Estimates, from a fitted model

calcium antimonide (CaSb) has an ML-estimated thermal conductivity of approximately 1.9 W/(m K).